# A fitted model's guesses (not first-principles results)

When rhombohedral ErKS2 (space group R-3m, rhombohedral) is calculated with ML-DD-r2SCANH (remark: 4f levels left out), the excess of the least direct gap over the band gap by DD-r2SCANH is 0.91 eV.

When orthorhombic Al2Cd2O5 (space group Pna21, orthorhombic) is calculated with ML-DD-r2SCANH, the excess of the least direct gap over the band gap by DD-r2SCANH is 0.00 eV.

When orthorhombic AgNaS3Si (space group C2221, orthorhombic) is calculated with ML-DD-r2SCANH with spin-orbit coupling, the excess of the least direct gap over the band gap by DD-r2SCANH is 0.21 eV.

When trigonal Ba3Ge2O8Sn (space group P-3m1, trigonal) is calculated with ML-DD-r2SCANH with spin-orbit coupling, the excess of the least direct gap over the band gap by DD-r2SCANH is 0.24 eV.

When Ag2MgSnS4 (space group I-4) is calculated with ML-DD-r2SCANH with spin-orbit coupling, the excess of the least direct gap over the band gap by DD-r2SCANH is 0.00 eV.

When trigonal BaO4Sn3 (space group P-3m1, trigonal) is calculated with ML-DD-r2SCANH with spin-orbit coupling, the excess of the least direct gap over the band gap by DD-r2SCANH is 0.27 eV.

We ran ML-DD-r2SCANH with spin-orbit coupling on ErMn2H6 (space group F-43m) (remark: 4f levels left out) and found that its excess of the least direct gap over the band gap by DD-r2SCANH is 0.25 eV.

We ran ML-DD-r2SCANH on Ge3C3N8 (space group R3) and found that its excess of the least direct gap over the band gap by DD-r2SCANH is 0.06 eV.

We ran ML-DD-r2SCANH with spin-orbit coupling on monoclinic Ba15Nb4O33V2 (space group P21/m, monoclinic) and found that its excess of the least direct gap over the band gap by DD-r2SCANH is 0.01 eV.

We ran ML-DD-r2SCANH with spin-orbit coupling on orthorhombic Hf2PoS9Se2W3 (space group Pnnm, orthorhombic) and found that its excess of the least direct gap over the band gap by DD-r2SCANH is 0.07 eV.

When SnAs2O7 (space group C2) is calculated with ML-DD-r2SCANH with spin-orbit coupling, the excess of the least direct gap over the band gap by DD-r2SCANH is 0.03 eV.

When MnSb2(BF4)2F6 (space group R3) is calculated with ML-DD-r2SCANH with spin-orbit coupling, the excess of the least direct gap over the band gap by DD-r2SCANH is 0.03 eV.

When tetragonal C2GaP (space group I-42d, tetragonal) is calculated with ML-DD-r2SCANH, the excess of the least direct gap over the band gap by DD-r2SCANH is 0.03 eV.

We ran ML-DD-r2SCANH with spin-orbit coupling on rhombohedral F6LaSc (space group R-3m, rhombohedral) and found that its excess of the least direct gap over the band gap by DD-r2SCANH is 0.03 eV.

We ran ML-DD-r2SCANH with spin-orbit coupling on rhombohedral CuLiNbO3 (space group R3c, rhombohedral) and found that its excess of the least direct gap over the band gap by DD-r2SCANH is 0.10 eV.

We ran ML-DD-r2SCANH with spin-orbit coupling on monoclinic Ba3CO11Sb2Sr (space group Pc, monoclinic) and found that its excess of the least direct gap over the band gap by DD-r2SCANH is 0.07 eV.

When orthorhombic CdK2Te2 (space group Ibam, orthorhombic) is calculated with ML-DD-r2SCANH with spin-orbit coupling, the excess of the least direct gap over the band gap by DD-r2SCANH is 0.01 eV.

We ran ML-DD-r2SCANH with spin-orbit coupling on tetragonal In4S3 (space group P42/m, tetragonal) and found that its excess of the least direct gap over the band gap by DD-r2SCANH is 0.07 eV.

We ran ML-DD-r2SCANH on tetragonal BiO4Pa (space group P4/mmm, tetragonal) and found that its excess of the least direct gap over the band gap by DD-r2SCANH is 0.41 eV.

We ran ML-DD-r2SCANH with spin-orbit coupling on orthorhombic GaNaSeTe (space group Pmc21, orthorhombic) and found that its excess of the least direct gap over the band gap by DD-r2SCANH is 0.01 eV.

When tetragonal O7Pt2Sr3 (space group I4/mmm, tetragonal) is calculated with ML-DD-r2SCANH with spin-orbit coupling, the excess of the least direct gap over the band gap by DD-r2SCANH is 0.28 eV.

When rhombohedral Ge2HfN4 (space group R-3m, rhombohedral) is calculated with ML-DD-r2SCANH with spin-orbit coupling, the excess of the least direct gap over the band gap by DD-r2SCANH is 0.06 eV.

When monoclinic LaNpRb2Se4 (space group P2/m, monoclinic) is calculated with ML-DD-r2SCANH with spin-orbit coupling, the excess of the least direct gap over the band gap by DD-r2SCANH is 0.02 eV.

When monoclinic Cl22Na10RhSc3 (space group C2/m, monoclinic) is calculated with ML-DD-r2SCANH with spin-orbit coupling, the excess of the least direct gap over the band gap by DD-r2SCANH is 0.00 eV.